Compound & Symmetry & Case & Theory & Remark & Result \\
\hline
4H-SiC covered by amorphous Ba₀.₈Tm₀.₂O₁.₁ & - & - & ML-r²SCAN with hybrid band edges & a learned potential made the glass; this method failed a lab check; 4f levels left out & electron barrier -0.40 eV \\
amorphous La30Nb29Ti22Ge19 oxide & - & - & ML-DFT-r2SCAN & a learned potential made the glass & static dielectric constant 20.3 \\
Cr3RuO3F9 & P-1 & - & ML-r²SCAN+U & - & predicted band gap 0.12 eV \\
1L-WSe₂/RhTe₂ & - & - & ML-r²SCAN+rVV10 with HSE06 band edges & this method failed a lab check & electron barrier 1.26 eV \\
TiSi₂(001) (C49 structure)/Co(0001) interface & - & - & ML-r²SCAN+rVV10 & this method failed a lab check & work of separation 3.97 J/m² \\
Mo(110) deposited on Ba₃As₁₄(010) & - & - & ML-r²SCAN+rVV10 & this method failed a lab check & work of separation 2.59 J/m² \\
amorphous Si44Y42Al14 oxide & - & - & ML-DFT-r2SCAN & a learned potential made the glass & formation energy -3.34 eV/atom \\
4H-SiC covered by amorphous Hf₀.₉B₀.₁O₁.₄₂N₀.₃₅ & - & - & ML-r²SCAN with hybrid band edges & a learned potential made the glass; this method failed a lab check & electron barrier 0.50 eV \\
a-AlTaTiOx (Al:Ta:Ti = 57:35:8) & - & - & ML-r²SCAN+rVV10 & a learned potential made the glass & formation energy -3.14 eV/atom \\
Ba3CaMg2Sn3 & P4/nmm & - & ML-DFT-r2SCAN & - & plasma frequency 0.70 eV \\
As3CS2 & C2/c & (100) surface & ML-DFT-r2SCAN & - & surface energy 0.04 J/m2 \\
Cs5YO4 & Pmmn & - & ML-r²SCAN+rVV10 & - & hole mass 2.99 m_e \\
Pt₂NiGe & No. 140 & - & ML-DFT-r2SCAN & - & predicted band gap 0.00 eV \\
1L-BiOBr/Au(110) & - & - & ML-r²SCAN+rVV10 & - & unrelaxed work of separation 0.45 J/m² \\
Ti3SiN2 & P63/mmc & (10-10) surface & ML-DFT-r2SCAN & - & adsorption energy of N by r2SCAN -1.28 eV \\
Y₂GdO₃(101̄2) slab & No. 164 & - & an ML model of the study of adsorption in HSE06+D4 (starting from r²SCAN's structures) & - & adsorption energy of O by HSE06+D4 -2.61 eV \\
Zn₃Sn₇Ge₃O₁₇ & No. 2 & temperature: 300 & ML-DFT-r2SCAN & - & mean lattice thermal conductivity with one isotope of each element at 300 K by the Boltzmann equation in r2SCAN 1.48 W/(m K) \\
SrSiO3 & C2/c & (010) surface, from the bulk band edges & ML-r²SCAN+U & - & ionization potential 5.88 eV \\
La₂Ag₂In(201) slab & No. 127 & - & an ML model of the study of adsorption in HSE06 (starting from r²SCAN's structures) & - & adsorption energy of S by HSE06 -2.82 eV \\
InW on amorphous HfO2 & - & - & ML-DFT-r2SCAN & a learned potential made the glass & unrelaxed work of separation 0.59 J/m² \\
Sn₈Te₁₄S & No. 74 & - & ML-r²SCAN+rVV10 & - & bulk modulus 29.8 GPa \\
Sr3Fe on amorphous HfO2 & - & - & ML-DFT-r2SCAN & a learned potential made the glass; this method failed a lab check & effective work function 3.24 eV \\
Zn(0001) on B2O3(01−11) (trigonal boria structure) & - & - & ML-r²SCAN+rVV10 with HSE06 band edges & - & electron barrier 2.88 eV \\
CsSnBi(110) slab & No. 113 & - & ML-DFT-r2SCAN & - & surface energy 0.16 J/m2 \\